Learned estimates of DFT results for possibly hypothetical materials (not first-principles results)

Ba3BeO3(O2) in P21; ML-r2SCAN shifted to the HSE06 gap; Abbe number 35.4
NaO8SbSe2 in P-3; ML-r2SCAN shifted to the HSE06 gap; Abbe number 25.7
C10H10Cr in P42/m; ML-r2SCAN+rVV10 shifted to the HSE06 gap; Abbe number 22.8
F3HMg in P1; ML-r2SCAN shifted to the HSE06 gap; Abbe number 128
Ca2H8Mg2O7S in P3m1; ML-r2SCAN+rVV10 shifted to the HSE06 gap; Abbe number 45.9
Na2O6WZn2 in C2/m; ML-r2SCAN shifted to the HSE06 gap; Abbe number 26.4
Li2PbPaCl8 in P-1; ML-r2SCAN+rVV10 shifted to the HSE06 gap; Abbe number 39.4
BeI4Sn in C2/m; ML-r2SCAN+U+rVV10 shifted to the HSE06 gap; Abbe number 9.8
Al2LuO6Y in Pmc21; ML-r2SCAN shifted to the HSE06 gap; Abbe number 65
B5LaO10Zn in P21/c; ML-r2SCAN shifted to the HSE06 gap; Abbe number 80
Ga5O12Yb3 garnet; ML-r2SCAN shifted to the HSE06 gap; Abbe number 59.8
CrF4K in P-62m; ML-r2SCAN+U shifted to the HSE06 gap; Abbe number 70